# Approximate values from a learned model for known or invented materials

With ML-r2SCAN with HSE06 band edges, we obtain for Vac_N in triclinic Ra3YGa5N8 in P-1, #2 (remark: further charges may be stable) a transition level below conduction band (+1/0) of 0.2 eV.
Calculations on H_i in triclinic Ru3Al2Si3 in P-1, #2 with ML-r2SCAN with HSE06 band edges (remark: further charges may be stable) yield a transition level below conduction band (+1/0) of 0.1 eV.
With ML-DD-RSH-CAM, we obtain for Ru_Se in cubic SrSe in Fm-3m, #225 (remark: further charges may be stable) a transition level below conduction band (+1/0) of 2.4 eV.
Calculations on Br_Se in tetragonal AgCd2GaSe4 in I-42m, #121 with ML-DFT-HSE06 (remark: further charges may be stable) yield a transition level below conduction band (+1/0) of 0.0 eV.
Calculations on Al_Zn in rhombohedral Zn4Te3S in R3m, #160 with ML-r2SCAN with HSE06 band edges (remark: further charges may be stable) yield a transition level below conduction band (+1/0) of 0.0 eV.
With ML-DFT-HSE06, we obtain for Ag_Cd in hexagonal FrRbCd2Br6 in P63/mmc, #194 (remark: further charges may be stable) a transition level below conduction band (+1/0) of 3.5 eV.
Calculations on Zn_Si in orthorhombic Ca3SiO in Imma, #74 with ML-DFT-HSE06 (remark: further charges may be stable) yield a transition level below conduction band (+1/0) of 0.5 eV.
Calculations on Co_Zn in monoclinic Ag2ZnIn2S5 in Cm, #8 with ML-DFT-HSE06 (remark: further charges may be stable) yield a transition level below conduction band (+1/0) of 1.4 eV.